Estimated by a model fitted to DFT

| crystal | space group | system | theory | result |
|---|---|---|---|---|
| zinc-blende AlAs | F-43m | interstitial Mn next to interstitial Ni | surrogate HSE06 | pair binding energy (neutral pair from neutral constituents, isolated defects minus complex) 0.34 eV |
| monoclinic hafnium oxide | - | Ba–Mo defect pair (Ba_Hf–Mo_Hf) | surrogate HSE06 | pair binding energy (Ba_Hf′′ + Mo_Hf^{•} → (Ba_Hf-Mo_Hf)′, isolated defects minus complex) 0.76 eV |
| HfZrO4 | Pc | Be on Hf's site next to Ga on O's site, an ordered alloy | surrogate HSE06 | pair binding energy (Be_Hf′′ + Ga_O^{•••••} → (Be_Hf-Ga_O)^{•••}, isolated defects minus complex) 4.49 eV |
| sinoite (disilicon dinitride oxide) | - | Li–Sn defect pair (Li_Si–Sn_Si) | ML-predicted HSE06 | pair binding energy (neutral pair from neutral constituents, isolated defects minus complex) 0.66 eV |
| 2H-aluminum nitride | - | Zn–Cl defect pair (Zn_Al–Cl_i) | surrogate HSE06 | pair binding energy (Zn_Al^{×} + Cl_i^{•} → (Zn_Al-Cl_i)^{•}, isolated defects minus complex) 0.58 eV |
| alpha-quartz silica | P3221, #154 | C–O defect pair (C_O–O_i) | estimated HSE06 | pair binding energy (C_O^{•} + O_i^{×} → (C_O-O_i)^{•}, isolated defects minus complex) 5.59 eV |
| diamond cubic silicon | Fd-3m, #227 | Cl–Cr defect pair (Cl_i–Cr_i) | estimated HSE06 | pair binding energy (Cl_i^{×} + Cr_i^{•} → (Cl_i-Cr_i)^{•}, isolated defects minus complex) 0.93 eV |
| calcium fluoride (CaF2) | Fm-3m, #225 | Be–N defect pair (Be_Ca–N_F) | surrogate HSE06 | pair binding energy (Be_Ca^{×} + N_F′ → (Be_Ca-N_F)′, isolated defects minus complex) 1.07 eV |
| hafnium silicate (HfSiO4) | I41/amd, #141 | Na–Cu defect pair (Na_Hf–Cu_i) | surrogate HSE06 | pair binding energy (E_F = E_v + E_g/2, isolated defects minus complex) 1.96 eV |
| beta-silicon nitride | P63/m, #176 | As–Ga defect pair (As_Si–Ga_Si) | ML-HSE06 | pair binding energy (neutral pair from neutral constituents, isolated defects minus complex) 4.2 eV |
| bixbyite In2O3 | Ia-3 | Ti on In's site next to interstitial Cr | ML-estimated HSE06 | pair binding energy (Ti_In^{•} + Cr_i^{•} → (Ti_In-Cr_i)^{••}, isolated defects minus complex) -0.18 eV |
| zinc-blende CdTe | F-43m | Sc on Cd's site next to Ti on Cd's site | ML-HSE06 | pair binding energy (neutral pair from neutral constituents, isolated defects minus complex) 0.1 eV |
| α-gallium nitride | - | Hf–Sn defect pair (Hf_Ga–Sn_Ga) | ML-HSE06 | pair binding energy (neutral pair from neutral constituents, isolated defects minus complex) -0.31 eV |
| α-Al2O3 | R-3c | interstitial Al next to interstitial Fe | ML-predicted HSE06 | pair binding energy (Al_i^{••} + Fe_i^{×} → (Al_i-Fe_i)^{••}, isolated defects minus complex) 0.94 eV |
| alpha-germanium | - | S–Cr defect pair (S_Ge–Cr_i) | surrogate HSE06 | pair binding energy (S_Ge^{×} + Cr_i^{•} → (S_Ge-Cr_i)^{•}, isolated defects minus complex) 1.27 eV |
| 3C-silicon carbide | - | O–Mn defect pair (O_Si–Mn_i) | ML-estimated HSE06 | pair binding energy (O_Si^{×} + Mn_i^{•} → (O_Si-Mn_i)^{•}, isolated defects minus complex) 2.17 eV |